compound  space group  method  hole mass [m_0]
CsScSeS  P63mc, hexagonal  ML-r2SCAN+rVV10  0.86
K2Pb(PtO3)2  R-3m, rhombohedral  ML-r2SCAN  2.80
Bi4(P2Se6)3  P-1, triclinic  ML-r2SCAN+rVV10  1.82
Pr5Zr2O8(SeO3)3F  C2/m, monoclinic  ML-r2SCAN  4.7
Cs2Te2USe4  C2/m, monoclinic  ML-r2SCAN+rVV10  1.87
LiBiSeS  R3m, rhombohedral  ML-r2SCAN  0.76
RbAlGeO4  P31c, trigonal  ML-r2SCAN  3.6
CaMnGe2O6  C2/c, monoclinic  ML-r2SCAN+U  9.3
Rb2EuNb5O15  Pbam, orthorhombic  ML-r2SCAN  6.3
arsenic anhydride (As2O5)  Pbam, orthorhombic  ML-r2SCAN  3.4
BaSrLi2B2O6  P21/c, monoclinic  ML-r2SCAN  4.0
La2MnSbO6  I4/m, tetragonal  ML-r2SCAN+U  1.26